Rough figures, taken from calculations and perturbed at random

{"formula": "baddeleyite-type hafnium dioxide", "case": "(In_Hf + Sn_Hf) complex", "xc": "approximate HSE06", "Eb for (In_Hf-Sn_Hf) (q = -3) formed from In_Hf (q = -1) + Sn_Hf (q = -2) (> 0 is attractive) [eV]": -0.25}
{"formula": "InGaZnO4 (indium gallium zinc oxide)", "sg": "P2/m, No. 10", "case": "(Al_Ga + V_In) complex, compositionally ordered alloy", "xc": "approximate HSE06", "remark": "Al_Ga–v_In can rearrange into a lower defect", "Eb for (Al_Ga-V_In) (q = -3) formed from Al_Ga (q = 0) + V_In (q = -3) (> 0 is attractive) [eV]": -0.24}
{"formula": "theta-aluminium oxide", "case": "(N_O + H_i) complex", "xc": "approximate HSE06", "Eb for Fermi level in the middle of the gap (> 0 is attractive) [eV]": 2}
{"formula": "α-quartz germanium oxide", "sg": "P3121, No. 152", "case": "diffusion of the N_O-V_O complex, q = +1", "xc": "approximate r²SCAN", "remark": "r2SCAN's barrier changed by -0.34 eV from the smaller supercell to the larger, so it may not be converged in the cell's size; In r2SCAN a form with the empty site further from the guest, or the host further rearranged, lies up to 1.4 eV below the lowest compact form; The r2SCAN search in 243 sites also met a path whose top is at only about 2.0 eV", "E_mig for 3D diffusion [eV]": 3}
{"formula": "zinc-blende CdTe", "sg": "F-43m", "case": "Ag on Cd's site", "xc": "approximate HSE06", "acceptor ionization energy (0/-) [eV]": 0.2}
{"formula": "CaF2", "sg": "Fm-3m", "case": "O migration by the vacancy mechanism, fluorite-type, on F's site, paired with a vacancy of F, charge 0", "xc": "approximate r²SCAN", "E_mig for 3D diffusion [eV]": 0.85}
{"formula": "2H-molybdenum(IV) sulfide", "sg": "P63/mmc, No. 194", "case": "(O_S + P_S) complex", "xc": "approximate HSE06", "Eb for neutral defects (> 0 is attractive) [eV]": 0.29}
{"formula": "4H-carborundum", "sg": "P63mc, No. 186", "case": "(Ti_Si + V_Si) complex", "xc": "approximate HSE06", "remark": "Ti_Si–v_Si(0) can rearrange into a lower defect; Ti_Si–v_Si can rearrange into a lower defect; v_Si can rearrange into a lower defect", "Eb for neutral defects (> 0 is attractive) [eV]": -0.04}
{"formula": "monoclinic zirconium oxide", "case": "(C_O + Ca_Zr) complex", "xc": "approximate HSE06", "remark": "the host may rearrange around C_O–Ca_Zr(+1)", "Eb for (C_O-Ca_Zr) (q = +1) formed from C_O (q = +3) + Ca_Zr (q = -2) (> 0 is attractive) [eV]": 1.7}
{"formula": "tetragonal rutile stannic oxide", "case": "(F_O + In_Sn) complex", "xc": "approximate HSE06", "charge-state transition level (+/0) referenced to the VBM [eV]": 0.34}
{"formula": "wurtzite gallium(III) nitride", "sg": "P63mc, No. 186", "case": "(Mg_Ga + Mn_Ga) complex", "xc": "approximate HSE06", "charge-state transition level (-/2-) referenced to the VBM [eV]": 2.42}
{"formula": "bcc tantalum metal", "sg": "Im-3m, No. 229", "case": "diffusion of the Al_Ta-V_Ta complex", "xc": "approximate r²SCAN", "E_mig for 3D diffusion [eV]": 0.59}
{"formula": "C", "sg": "Fd-3m", "case": "Si on C's site next to Si on C's site", "xc": "approximate HSE06", "Eb for Fermi level at the conduction band minimum (> 0 is attractive) [eV]": -2.35}
{"formula": "ZrSiO4", "sg": "I41/amd", "case": "Sn migration by the interstitial mechanism, zircon-type, charge +4", "xc": "approximate r²SCAN", "remark": "In r2SCAN a form with the displaced host atom further from the guest, or the host further rearranged, lies up to 0.6 eV below the lowest compact form", "barrier to migration in the [0 0 1] direction [eV]": 0.55}
{"formula": "c-elemental silicon", "case": "(Pt_Si + F_i) complex", "xc": "approximate HSE06", "Eb for Fermi level at the conduction band minimum (> 0 is attractive) [eV]": 0.93}
{"formula": "alpha-quartz silicon dioxide", "sg": "P3221, No. 154", "case": "(Al_Si + C_Si) complex", "xc": "approximate HSE06", "Eb for Fermi level at the valence band maximum (> 0 is attractive) [eV]": 0.97}